# Values estimated by a neural network (not first-principles results)

[ML-r2SCAN] Nd2Cu(SO4)2(WO3)2 in P-1, no. 2 (remark: without LO-TO splitting): highest zone-center phonon = 1154 cm-1